Estimates, from a fitted model

For each compound: ML-estimated formation enthalpy [eV/atom]; ML-estimated atomic volume Ω [Å³]; ML-estimated volume modulus [GPa]
GaIO is -1.5, 24.4, 29.5
diboron triselenide is -0.23, 22.0, 18.3
TiGaPt2 (space group Fm-3m) is -0.76, 15.11, 196
SrLi2 is -0.02, 33.1, 12.1
CaBr3F7 is -1.7, 18.38, 15.7
I7Ni3SbTe is -0.31, 31.5, 20.4
PdS7SiTi2 is -1.1, 20.6, 32.8
Ir2Y5 is -0.64, 26.0, 69
C5Co6 is 0.12, 8.66, 247
Pd5Pt is -0.02, 14.82, 210
ytterbium digermanide is -0.61, 20.8, 69
Ba2Br2O3Si is -3.1, 22.2, 43.9
Br22P2Ta3 is -0.80, 32.4, 9.5
Cl7Ga2H5 is -0.8, 21.3, 7.9
Be14Pd19 is -0.54, 11.63, 182
InK3Se3 is -1.2, 33.3, 18.3
lutetium(III) bromide is -2.1, 33.2, 17.7
Cu3Nb is 0.00, 13.30, 157
NbS2Tl is -1.0, 21.1, 57
CuO3 is -0.17, 11.78, 29.9
GdIO is -3.0, 24.6, 38.1
LaAs0.3P0.7 is -1.7, 28.0, 79
ErGdO3 is -3.9, 14.17, 149
Rb3FeN2 is -0.22, 24.3, 28.3
H4MnNO4 (space group I41/a, No. 88) is -0.9, 9.45, 27.0
Cu3Se2Au is -0.16, 17.57, 75
Na3MoN3 is -0.47, 15.25, 49.5
rubidium orthoarsenate is -2.0, 19.77, 33.9
Ag3FeO8P2 is -1.7, 12.26, 88
Cr3N is -0.36, 10.56, 225
BiTi is -0.38, 23.6, 72
LuTi3 (space group Pm-3m, No. 221) is -0.02, 19.90, 83